Machine-learning estimates, not calculations

Q: What does surrogate HSE06 give for Ca on Zr's site next to interstitial Cu in ZrSiO4 (space group I41/amd) (remark: shallow levels aren't counted)?
A: The energy of the -1/-3 transition above the valence band top is 6.15 eV.

Task: estimate the estimated HSE06 result for a nearest-neighbor pair of interstitial Li and Si substituting for In in bixbyite In2O3.
Answer: fixed-charge binding energy (q = +2) 0.1 eV

Q: What does ML-estimated r2SCAN give for Ge_i carrying total charge -2 in fluorite CaF2?
A: The migration barrier is 0.95 eV.

Task: estimate the ML-estimated r2SCAN result for arsenic hopping via vacancies in HfSiO4 (space group I41/amd) (zircon-type, on O's site, paired with a vacancy of O, charge -1).
Answer: migration barrier 3.92 eV

Q: What does estimated HSE06 give for the Ca_C-Co_i complex in diamond (remark: shallow levels aren't counted)?
A: The ε(0/-1) referenced to the valence band edge is 2.51 eV.

Q: What does ML-estimated HSE06 give for the nearest-neighbour pair of the H_i defect and an extra Cr atom between lattice sites in zinc-blende InP?
A: The binding energy (positive if they attract) (Cr_i(0) + H_i(+1) → Cr_i–H_i(+1)) is 0.77 eV.

Task: estimate the ML-HSE06 result for a complex of an iron atom occupying a hafnium site and lutetium on the hafnium site in monoclinic HfO2.
Answer: binding energy associated with Fe_Hf(+1) + Lu_Hf(0) → Fe_Hf–Lu_Hf(+1) 0.4 eV

Task: estimate the estimated r2SCAN result for vacancy-mediated S diffusion in SnO2 (space group P42/mnm) (rutile, on O's site, paired with a vacancy of O, charge 0).
Answer: activation energy for migration 3.04 eV